The following values are all machine-learning estimates of the named functional's results, rather than calculations or measurements. Some random noise has been added.

ML-HSE06 | the Cu_Ge substitutional defect directly beside an interstitial F atom in germanium | neutral-pair binding energy (positive when the pair is more stable than its separate neutral parts) | 0.8 eV
Modelling the 1NN complex of a single H interstitial with one Fe atom in an interstitial position in Si (Fd-3m) with ML-HSE06, one finds that the binding energy (cost of moving the two defects far apart, all species neutral) is 1.5 eV.
Density functional theory with ML-HSE06 puts the association energy (energy released on pairing, with all species neutral) for Al occupying one Ge site next to Re substituting for Ge in Ge (Fd-3m) at about 0.2 eV.
ML-HSE06 predicts the total neutral-cluster binding energy for a single Sb3NV defect in silicon to be 7.28 eV.
The short answer is that the ML-HSE06 defect-pair binding energy for a single N atom replacing Si and the Pt interstitial side by side in Si (remark: all defects neutral) is 2.0 eV.
Note that the ML-HSE06 binding energy (drop in energy from two distant neutral defects to one neutral pair) for a defect pair in Ge (Fd-3m) with an extra Fe atom between lattice sites next to an extra O atom between lattice sites is 0.3 eV.
The short answer is that the ML-HSE06 binding energy (separated minus paired, all defects neutral) for the Zn-on-Si substitution adjacent to one Mn atom in place of a host Ge atom in SiGe is 0.3 eV.
Checked the ML-HSE06 pair stabilization energy (energy saved by combining two neutral defects into a neutral complex) for SiGe, ordered as zinc blende (the real alloy is random) containing a single Hf atom replacing Si and the B_i defect as nearest neighbours and got about 1.5 eV.
With the ML-HSE06 functional, the capture energy (drop in energy on adding one neutral interstitial to the neutral cluster) for Si (Fd-3m) containing the Ag_i defect attached to the dopant-decorated vacancy Bi3V works out to 1.71 eV.
